Provenance: each value below was estimated by a machine-learned model emulating the named method, and none was calculated or measured. Some random noise has been added.

In surrogate r2SCAN+rVV10, the work of separation associated with the TiN(001)/TiO2(100) (rutile type) interface with Si at 0.20 monolayer coverage (remark: this method failed a lab check: a work of adhesion's change between two substrates) is about 0.7 J/m².
In surrogate r2SCAN meta-GGA, the relaxed interfacial work of separation associated with the interface between Pd(001) and ZrO2(110) (polar orthorhombic hafnia type) containing Si at an areal density of 9.0 nm^-2 (remark: not checked against measurements) is 1.63 J/m².
[surrogate r2SCAN+rVV10] The work of adhesion (energy per area to part the interface into relaxed surfaces, leaving the impurity where the energy is lower) for fluorite-type CaF2(111) covered first with 0.42 ML of B and then with Sn(100) (remark: this method failed a lab check: a work of adhesion's change between two substrates) is about 0.1 J/m².
According to surrogate r2SCAN meta-GGA, the interfacial work of separation (both surfaces relaxed, impurity retained by the one that binds it more strongly) for the Cu(111)/Sc-terminated aluminium diboride-type ScB2(0001) junction incorporating 3.9 atoms of Cr per square nanometre (remark: not checked against measurements) equals about 2.96 J/m².
Question: For Os(0001) in contact with fluorite-type PbF2(110) across an interface containing S at a dose of 4.1e14 cm^-2 (remark: this method failed a lab check: a work of adhesion's change between two substrates), what is the relaxed separation energy per unit area in surrogate r2SCAN+rVV10? Answer: 0.4 J/m².
Within surrogate r2SCAN+rVV10, the work of separation (relaxed, with the impurity staying on whichever surface gives the lower energy) for an overlayer of Re(0001) on Hf-terminated orthorhombic perovskite-type SrHfO3(010) with B impurities at 2.0e14 cm⁻² at the buried interface (remark: this method failed a lab check: a work of adhesion's change between two substrates) comes to 2.18 J/m².
For the separation energy per unit area (after relaxation, impurity kept on the side that minimizes the energy) for a film of Pt(111) on delafossite-type PtCoO2(01-12) with 7.7e14 H atoms per square centimetre at the interface (remark: not checked against measurements), the surrogate r2SCAN meta-GGA value is about 0.9 J/m².
Modelling an interface holding B at 3/4 monolayer coverage between Ag(111) and rutile-type RuO2(110) (remark: this method has passed no lab check, and failed one on pairs that react) with surrogate r2SCAN+rVV10, one finds that the work of separation after relaxation is 0.96 J/m².
Turning to zircon-type YVO4(100) covered first with Al at a dose of 2.2e14 cm^-2 and then with Ir(001) (remark: this method failed a lab check: a work of adhesion's change between two substrates), the surrogate r2SCAN+rVV10 relaxed work of separation (cost per unit area of detaching the film, with the impurity on the more favourable face) amounts to 1.2 J/m².
Question: For an interface holding N at 0.12 monolayer coverage between V(110) and Zr-terminated 211 MAX-type Zr2SnC(0001) (remark: not checked against measurements), what is the film-substrate work of separation (including relaxation, with the impurity remaining on the surface where it is more stable) in surrogate r2SCAN meta-GGA? Answer: about 4.1 J/m².
With surrogate r2SCAN+rVV10, the relaxed separation energy per unit area for the Ru(0001)/delafossite-type PdCoO2(01-12) interface with 1.3e15 atoms/cm² of S (remark: this method has passed no lab check, and failed one on pairs that react) is 0.8 J/m².
As for Rh(001) in contact with rhombohedral perovskite-type LaAlO3(10-10) across an interface containing 1.1e15 atoms/cm² of Si (remark: not checked against measurements), the relaxed work of adhesion with surrogate r2SCAN meta-GGA comes out at 1.0 J/m².
Here the work of separation for rock salt-type ZrN(110) covered first with 1.0e15 S atoms per square centimetre and then with Ni(111) (remark: this method has passed no lab check, and failed one on pairs that react) is given by surrogate r2SCAN+rVV10 as 2.0 J/m².
Surrogate r2SCAN meta-GGA | V-terminated 211 MAX-type V2AlC(0001) covered first with 2.0 atoms of S per square nanometre and then with Cu(001) (remark: not checked against measurements) | interfacial work of separation | 2.8 J/m²
Turning to Al3Sc(111) on TiSi2(111) (C54 type) with 6.7e14 atoms/cm² of B between them (remark: not checked against measurements), the surrogate r2SCAN meta-GGA interfacial work of separation (both surfaces relaxed, impurity retained by the one that binds it more strongly) amounts to 2.03 J/m².
For an interface holding 7.5 atoms of N per square nanometre between Ir(001) and rutile-type IrO2(110) (remark: not checked against measurements), we find the surrogate r2SCAN meta-GGA relaxed separation work (lower of the values for leaving the impurity on the film or on the substrate) to be 0.67 J/m².
